Formula & Symmetry & Theory & Result \\
\hline
Fe6RhIr & Cmmm, no. 65 & ML-DFT-r2SCAN & ε2 at 633 nm 22.2 \\
Li4Ti5V3O16 & Cm, no. 8 & ML-r2SCAN+U & maximum local magnetic moment 1.82 μB \\